Compound	Symmetry	Case	Functional	Remark	Result
tungsten rhenium oxide (W₅Re₂O₂₂)	C2	300 K	ML-r2SCAN+U	-	κL (isotopically pure) 2.21 W/m-K
amorphous Te77Bi23 oxide	-	-	ML-r2SCAN	a learned potential made the glass	static dielectric constant ε0 24.1
RbSbTeO₆	Imma	-	ML-r2SCANh	-	predicted bandgap energy 2.81 eV
Ac₃GeTe₂(001) surface	Immm	-	ML-r2SCAN	-	work function 2.42 eV
Zn₄B₆O₁₂Se(100) surface	I4̄3m	from the bulk band edges	ML-HSE06	-	ionisation energy 8.73 eV
SnAs₄Se₈	F4̄3m	-	ML-HSE06	-	ε∞ 12.6
rhombohedral KBiS₂(101̄4) grown on rhombohedral TlBiTe₂(101̄4)	-	-	ML-r2SCAN+rVV10	this method failed a lab check	work of separation (WoS) 0.51 J m⁻²
Fm-3m Au(100) on I4/mcm Nb5Si3(100)	-	-	ML-r2SCAN+rVV10	this method failed a lab check	work of separation (WoS) 3.54 J m⁻²
Ir	Fm3̄m	dilute limit of In doping	ML-r2SCAN	-	heat of solution with respect to the pure elemental solute 0.51 eV
barium gallium arsenide (Ba₂Ga₇As)	P4̄m2	-	ML-HSE06	-	predicted bandgap energy 0.00 eV
strontium samarium aluminum oxide (SrSmAlO₄)	I4mm	-	ML-HSE06	4f levels left out	predicted bandgap energy 4.84 eV
lanthanum zinc nickel germanide (LaZn₃Ni₂Ge₄)	Pmmn	-	ML-r2SCAN	-	intrinsic resistivity at 300 K 28.2 μΩ-cm